Approximate values from a learned model for real and hypothetical materials (not calculations).

Compound; Symmetry; Theory; ρ(300 K) [μΩ cm]
YIn; Fm-3m; ML-r²SCAN; 28.0